Estimated by a model fitted to DFT

formula; method; remark; work of separation [J/m²]
Ta2Ni(110) deposited on Fe2O3(0001); ML-r²SCAN+rVV10; this method failed a lab check: work of separation; 4.51